Surrogate-model predictions

polar orthorhombic hafnium oxide, interstitial Au (Auᵢ) diffusion, q=0
functional: estimated DFT-r2SCAN
migration barrier: 1.31 eV